Formula, Space group, System, Theory, Remark, Result
IrNaF5, "C2/c, #15", (111) facet, ML-r²SCAN, -, ionization potential 6.91 eV
"a-Al2O3–ZnO–HfO2–SiO2 (62.6 mol% Al2O3, 24.4 mol% ZnO, 8.1 mol% HfO2, 4.9 mol% SiO2)", -, -, ML-r2SCAN+rVV10, a learned potential made the glass, density 3.87 g/cm³
CdSr2SeO6, "Cccm, #66", -, ML-r²SCAN, -, electronic part of the relative permittivity at the r²SCAN level 4.03
In2Ge2O7, Fd-3m, F on O's site, ML-HSE, further charges may be stable, acceptor ionization energy (0/-1) 3.47 eV
Cd7MgTe8, "F-43m, #216", "substitutional Ru impurity at the Mg site, in the growth environment that most promotes this defect", ML-r2SCAN+rVV10 with HSE06 band edges, further charges may be stable, defect formation energy at mid-gap 1.78 eV
GaSCl, P3m1, -, ML-r2SCAN+D4, -, bulk modulus B0 25.2 GPa
BiSnMgLa6Te3, "Cmmm, #65", (010) facet, "ML-BEEF-vdW, on RPBE's structures", -, BEEF-vdW-computed energy of adsorption for OH -1.63 eV
LiMoO6P, "Fddd, #70", -, ML-r²SCAN, without LO-TO splitting, top zone-centre optical mode 1153 1/cm
film of Pb3Bi on a-ZrO2, -, -, ML-r²SCAN, a learned potential made the glass, unrelaxed W_sep 0.24 J m⁻²
"interface of β-AlGaO3 with β-AlIn0.5Ga0.5O3, pseudomorphic on β-In0.25Ga1.75O3(010)", -, -, an ML model of a dielectric-dependent hybrid+SOC, this method failed a lab check, valence band lineup (first layer measured from the second layer) 0.08 eV
Al2GeSe, "I-42d, #122", "(110) facet, from the bulk band edges", ML-r²SCAN, -, ionization potential 5.26 eV
Ta5Fe10Ru4Sc, I4/m, -, ML-r²SCAN, -, shear modulus G 88 GPa